Machine-learning estimates (not calculations):

Q: What does ML-r2SCAN meta-GGA give for Ir4Ni5Ga in P4/mmm?
A: The interband ε2 (1 eV) is 65.

Q: What does ML-r2SCAN meta-GGA give for tetragonal In3V in I4/mmm?
A: The interband ε2 (1 eV) is 24.2.

Task: estimate the ML-r2SCAN meta-GGA result for tetragonal Zn4Cu5Mg4 in I4/m.
Answer: interband ε2 (1 eV) 45.7

Q: What does ML-r2SCAN meta-GGA give for SnPtAl2 in Cmcm?
A: The interband ε2 (1 eV) is 34.4.

Task: estimate the ML-r2SCAN meta-GGA result for orthorhombic Al3Pt2IrHf3 in C222.
Answer: interband ε2 (1 eV) 25.0

Task: estimate the ML-r2SCAN meta-GGA result for rhombohedral Ni7Ca2 in R-3m.
Answer: interband ε2 (1 eV) 45.4

Task: estimate the ML-r2SCAN meta-GGA result for tetragonal IrRh6Ni in P4/mmm.
Answer: interband ε2 (1 eV) 91

Q: What does ML-r2SCAN meta-GGA give for trigonal CrRh6Ge in P3121?
A: The interband ε2 (1 eV) is 70.